Neural-network predictions:

Formula & Space group & Case & Method & Remark & (0/+) level relative to the valence band maximum [eV] \\
\hline
CuInSiS$_4$ & I-4, no. 82 & Sn dopant on an In site (SnIn) & ML-DD-RSH-CAM & further charges may be stable & 2.22 \\